## Al11Fe3Si2Pd3 (P3m1)
ML-r2SCAN results
modulus of elasticity in tension: 172 GPa

## VCu (Cmme)
ML-r2SCAN results
modulus of elasticity in tension: 153 GPa